Estimated by a model fitted to DFT

- Ga2O3, +2 state of C_O with a neighbouring V_O, β-phase: estimated r2SCAN long-range migration barrier 2.26 eV
- Au (Fm-3m), Ga hopping via vacancies, fcc, on Au's site, paired with a vacancy of Au: ML-estimated r2SCAN rate-limiting migration barrier 0.43 eV